Surrogate-model predictions for known or invented materials

ML-r²SCAN run on orthorhombic NaNi2H7 (#65), (110) slab finished: surface energy = 0.43 J/m^2
ML-r²SCAN run on tetragonal Hf2MnZn2Sb2Pd8 (#129), (001) slab finished: surface energy = 0.63 J/m^2
ML-r²SCAN run on orthorhombic La4ScIn4Ga20Cu3 (#38), (100) slab finished: surface energy = 0.78 J/m^2
ML-r2SCAN+rVV10 run on rhombohedral SrTi2Mn7S14O2 (#166), (0001) slab finished: surface energy = 0.49 J/m^2